Machine-learning estimates (not calculations).

[ML-r2SCAN meta-GGA] Sr-Ag-Ga compound SrAg5Ga7 in Imm2: rms band velocity at the Fermi level = 7.83 ×10⁵ m/s
[ML-r2SCAN meta-GGA] Sc-Co-Ni-Rh compound ScCo2Ni3Rh18 in R-3m: rms band velocity at the Fermi level = 2.92 ×10⁵ m/s
[ML-r2SCAN meta-GGA] strontium rhodium silicide (Sr2RhSi) in P63/mmc: rms band velocity at the Fermi level = 5.00 ×10⁵ m/s
[ML-r²SCAN+rVV10] Pd2SeS in I4/mmm: rms band velocity at the Fermi level = 3.70 ×10⁵ m/s
[ML-r2SCAN meta-GGA] Mg4B7F in P-3m1: rms band velocity at the Fermi level = 7.61 ×10⁵ m/s
[ML-r²SCAN+rVV10] Tm-Zr-Bi-Au compound Tm5Zr2Bi4Au in Cm: rms band velocity at the Fermi level = 3.05 ×10⁵ m/s
[ML-r2SCAN meta-GGA] Ir-Rh-Pd compound Ir2Rh2Pd in P4/mbm: rms band velocity at the Fermi level = 4.21 ×10⁵ m/s
[ML-r2SCAN meta-GGA] CaMnP12Ru3 in Im-3: rms band velocity at the Fermi level = 2.61 ×10⁵ m/s